an ML model of a dielectric-dependent hybrid + spin-orbit coupling predicts that BaSnO3/LaScO3 on SrTiO3(001) (remark: this method failed a lab check) has a valence band offset (BaSnO3 relative to LaScO3) of -0.78 eV.
an ML model of a dielectric-dependent hybrid + spin-orbit coupling predicts that β-Ga2O3/β-AlGaO3 on β-Al0.5In0.25Ga1.25O3(−201) (remark: this method failed a lab check) has a valence band offset (β-Ga2O3 relative to β-AlGaO3) of 0.17 eV.
an ML model of a dielectric-dependent hybrid + spin-orbit coupling gives β-AlGaO3/β-AlIn0.25Ga0.75O3 on β-Al0.25Ga1.75O3(010) (remark: this method failed a lab check) a valence band offset (β-AlGaO3 relative to β-AlIn0.25Ga0.75O3) of 0.08 eV.
an ML model of a dielectric-dependent hybrid + spin-orbit coupling predicts that LaAl0.5Lu0.5O3/Ba0.5Sr0.5HfO3 on NdScO3(001) (remark: this method failed a lab check) has a valence band offset (LaAl0.5Lu0.5O3 relative to Ba0.5Sr0.5HfO3) of 0.72 eV.
an ML model of a dielectric-dependent hybrid + spin-orbit coupling gives LaGa0.5Y0.5O3/LaGaO3 on LaScO3(001) (remark: this method failed a lab check) a valence band offset (LaGa0.5Y0.5O3 relative to LaGaO3) of -0.11 eV.
an ML model of a dielectric-dependent hybrid + spin-orbit coupling predicts that KNb0.75Sb0.25O3/Sr0.5Pb0.5ZrO3 on K0.5Ag0.5NbO3(001) (remark: this method failed a lab check) has a valence band offset (KNb0.75Sb0.25O3 relative to Sr0.5Pb0.5ZrO3) of -1.22 eV.
an ML model of a dielectric-dependent hybrid + spin-orbit coupling gives BaHf0.75Ti0.25O3/La0.5Bi0.5InO3 on NdScO3(001) (remark: this method failed a lab check) a valence band offset (BaHf0.75Ti0.25O3 relative to La0.5Bi0.5InO3) of -0.98 eV.
an ML model of a dielectric-dependent hybrid + spin-orbit coupling gives Ba0.5Sr0.5TiO3/Ba0.5Sr0.5HfO3 on PbHf0.75Sn0.25O3(001) (remark: this method failed a lab check) a valence band offset (Ba0.5Sr0.5TiO3 relative to Ba0.5Sr0.5HfO3) of 0.90 eV.
an ML model of a dielectric-dependent hybrid + spin-orbit coupling gives β-Al1.25In0.25Ga0.5O3/β-Al0.75In0.25GaO3 on β-Ga2O3(001) (remark: this method failed a lab check) a valence band offset (β-Al1.25In0.25Ga0.5O3 relative to β-Al0.75In0.25GaO3) of -0.18 eV.
an ML model of a dielectric-dependent hybrid + spin-orbit coupling predicts that β-Al0.75Ga1.25O3/β-Al1.5In0.25Ga0.25O3 on β-Al1.25Ga0.75O3(010) (remark: this method failed a lab check) has a valence band offset (β-Al0.75Ga1.25O3 relative to β-Al1.5In0.25Ga0.25O3) of 0.21 eV.
an ML model of a dielectric-dependent hybrid + spin-orbit coupling predicts that AgNbO3/K0.5Ag0.5NbO3 on PrScO3(001) (remark: this method failed a lab check) has a valence band offset (AgNbO3 relative to K0.5Ag0.5NbO3) of 0.38 eV.
an ML model of a dielectric-dependent hybrid + spin-orbit coupling predicts that β-Al0.75In0.25LuO3/β-Al1.25Ga0.75O3 on β-Al0.25Ga1.75O3(−201) (remark: this method failed a lab check) has a valence band offset (β-Al0.75In0.25LuO3 relative to β-Al1.25Ga0.75O3) of 0.72 eV.